Estimated by a model fitted to DFT

Pa-3 PdAs2 (100)/P63/mmc Hf (0001) by estimated r2SCAN+rVV10 -> work of interfacial separation 3.62 J/m²
P31c Si3N4(10-10) on P42/mnm NiF2(100) by estimated r2SCAN+rVV10 -> work of interfacial separation 2.4 J/m²
V (110) on an antifluorite-structured Na2O (110) substrate by estimated r2SCAN+rVV10 (remark: this method failed a lab check: a work of adhesion's change between two substrates) -> work of separation (WoS) 1.77 J/m²
Pm-3m Ti3AlN (100)/I-4 ZnIn2Te4 (001) by estimated r2SCAN+rVV10 (remark: this method failed a lab check: work of separation) -> work of interfacial separation 1.86 J/m²
P63/mmc Tc(10-10) on R-3c Ti2O3(11-20) by estimated r2SCAN+rVV10 -> work of interfacial separation 2.57 J/m²
P63/mmc Mg(10-11) on I-42d MgGeAs2(100) by estimated r2SCAN+rVV10 (remark: this method failed a lab check: work of separation) -> work of interfacial separation 1.36 J/m²
Pb(111) on Nb-ended Nb2AlC(0001) (211 MAX structure) by estimated r2SCAN+rVV10 (remark: this method has passed no lab check, and failed one on pairs that react) -> work of separation (WoS) 2.7 J/m²
Pm-3m YB6 (110)/Pm-3m YbPd (110) by estimated r2SCAN+rVV10 -> work of interfacial separation 2.57 J/m²
P4/mbm Hf3Si2(100) on Fm-3m CoSi2(110) by estimated r2SCAN+rVV10 -> work of interfacial separation 3.94 J/m²
I4/mmm Ca4Sb2O (001)/Cmcm SnSe (010) by estimated r2SCAN+rVV10 -> work of interfacial separation 0.57 J/m²
Pnma Co2Si(001) on Pm-3n W(110) by estimated r2SCAN+rVV10 -> work of interfacial separation 5.27 J/m²
P63/mmc Ti(0001) on F-43m AlAs(111)A by estimated r2SCAN+rVV10 (remark: this method failed a lab check: work of separation) -> work of interfacial separation 2.79 J/m²
Au (111) on an orthorhombic perovskite-structured CaSnO3 (001) substrate by estimated r2SCAN+rVV10 (remark: this method failed a lab check: a work of adhesion's change between two substrates) -> work of separation (WoS) 0.97 J/m²
CuPd(110) on MoN(0001) (δ-MoN structure) by estimated r2SCAN+rVV10 (remark: this method has passed no lab check, and failed one on pairs that react) -> work of separation (WoS) 2.64 J/m²
P63/mmc BaNiO3 (10-10)/P63mc BeO (0001)A by estimated r2SCAN+rVV10 -> work of interfacial separation 0.94 J/m²
Fm-3m Rb2PtCl6 (110)/Fm-3m Na2O (110) by estimated r2SCAN+rVV10 -> work of interfacial separation 0.35 J/m²